YInO3/Y0.5Bi0.5Ga0.75Lu0.25O3 on Ba0.5Pb0.5Zr0.25Sn0.75O3(001)
functional: an ML model of a dielectric-dependent hybrid with spin–orbit coupling
remark: this method failed a lab check
electron barrier from the first layer into the second: 0.1 eV

β-Al0.5Ga1.5O3/β-Al1.25In0.25Ga0.5O3 on β-AlGaO3(010)
functional: an ML model of a dielectric-dependent hybrid with spin–orbit coupling
remark: this method failed a lab check
electron barrier from the first layer into the second: 0.2 eV

AgTaO3/BiGa0.25Sc0.75O3 interface on a (001) CaTi0.75Ge0.25O3 substrate
functional: an ML model of a dielectric-dependent hybrid with spin–orbit coupling
remark: this method failed a lab check
electron barrier from the first layer into the second: 0.7 eV

β-Al0.5In0.5GaO3/β-Al1.5In0.5O3 interface on a (−201) β-Ga2O3 substrate
functional: an ML model of a dielectric-dependent hybrid with spin–orbit coupling
remark: this method failed a lab check
electron barrier from the first layer into the second: 0.9 eV